A fitted model's guesses for known or invented materials:

[ML-r2SCAN] NdHC in C2/m, no. 12, neutral missing carbon atom, C-rich: E_f = 1.09 eV
[ML-r2SCAN] BiGe3Te4 in Pmn21, no. 31, neutral missing germanium atom, Ge-rich: E_f = -0.57 eV
[ML-r2SCAN] Ba4SiTe2 in I-42d, no. 122, neutral missing tellurium atom, Te-rich: E_f = 4.44 eV
[ML-r2SCAN+rVV10] FrPb2BiI2 in P-3m1, no. 164, neutral missing iodine atom, I-rich: E_f = 2.58 eV
[ML-r2SCAN] CaLaO2 in I41/amd, no. 141, neutral missing oxygen atom, O-rich: E_f = 6.93 eV
[ML-r2SCAN] RuTeS in Pca21, no. 29, neutral missing tellurium atom, Te-rich: E_f = 3.88 eV
[ML-HSE06] ZnCd3Ta4O14 in R-3m, neutral O vacancy, O-rich: E_f = 4.33 eV
[ML-r2SCAN+rVV10] SbAsSeS2 in Pnma, no. 62, neutral missing sulfur atom, S-rich: E_f = 1.34 eV